argyrodite Cu7PS6 (space group P2_13), (310)-oriented surface; ML-r2SCAN+rVV10; surface energy γ: 0.56 J/m^2
amorphous Al48Ga28Y24 oxide; ML-r2SCAN+rVV10 (remark: a learned potential made the glass); Young's modulus E: 123 GPa
NaAgFe2S4 (space group P2_1), (10-1)-oriented surface; ML-DFT-r2SCAN; ionization potential (IP): 5.53 eV
a-Ti0.53Bi0.22Nb0.13Si0.12O1.96; ML-r2SCAN+rVV10 (remark: a learned potential made the glass); density ρ: 5.08 g/cc